{"compound": "RaBa3Ti4O12", "space_group": "I4mm", "method": "ML-r2SCANh", "high-frequency dielectric constant": 5.07}
{"compound": "Sr₁₆LaAl₅₆Cu₇", "space_group": "P4mm", "method": "ML-r2SCAN+rVV10, from the Fermi surface", "⟨ħω_p⟩ [eV]": 3.06}
{"compound": "Ta₃Au/GaN (0001)", "method": "ML-r2SCAN with HSE06 band edges", "remark": "this method failed a lab check", "Schottky barrier height for electrons [eV]": 0.41}
{"compound": "MoPt2Si3", "space_group": "Pmc21", "method": "ML-DFT-r2SCAN", "plasma energy ħω_p [eV]": 3.47}
{"compound": "RbNaNiAs₂", "space_group": "Cmcm", "system": "native As interstitial (Asᵢ)", "method": "ML-DFT-HSE06", "remark": "further charges may be stable", "E(0/1-) - E_VBM [eV]": 0.75}
{"compound": "Cd2Al3Sb3Se2", "space_group": "C2", "method": "ML-DD-r2SCANH with spin-orbit coupling", "estimated E_g [eV]": 1.79}
{"compound": "YPd₆Al", "space_group": "P4/mmm", "method": "ML-DFT-r2SCAN", "plasma energy ħω_p [eV]": 4.01}
{"compound": "Ag₁₆Sr₇Ga₈SnF₅₆", "space_group": "C2/m", "method": "ML-DFT-HSE06", "estimated E_g [eV]": 3.26}
{"compound": "glassy 74SnO₂-19SiO₂-7WO₃ (mol%)", "method": "ML-DFT-r2SCAN", "remark": "a learned potential made the glass", "static k value": 12.3}
{"compound": "Ca₅Mg₄Ga", "space_group": "P4/mmm", "method": "ML-DFT-r2SCAN", "estimated E_g [eV]": 0.00}
{"compound": "C₁₁H₁₁NO₂", "space_group": "P2₁/m", "method": "ML-DFT-r2SCAN", "valence-band hole effective mass [m_e]": 7.1}
{"compound": "La", "space_group": "P6₃/mmc", "system": "dilute Al solute", "method": "ML-DFT-r2SCAN", "enthalpy of solution from the pure element [eV]": -0.65}
{"compound": "Ti3SiC2 on O-terminated diamond(001)", "method": "ML-DFT-r2SCAN", "interfacial energy γ [J/m2]": -6.27}
{"compound": "K3Sr2BiO6", "space_group": "C2/m", "system": "Sn on Bi's site, in the growth that favours it most", "method": "ML-r2SCAN+rVV10 with HSE06 band edges", "remark": "further charges may be stable", "formation energy with the Fermi level at midgap [eV]": 0.76}
{"compound": "DyGa₆", "space_group": "P4/nbm", "method": "ML-DFT-r2SCAN", "modulus of rigidity (G) [GPa]": 35.8}
{"compound": "YTmAl₆B₈O₂₄", "space_group": "R32", "system": "Al-on-B antisite (AlB), in the growth that favours it most", "method": "ML-r2SCAN with HSE06 band edges", "remark": "further charges may be stable", "formation energy with the Fermi level at midgap [eV]": 1.47}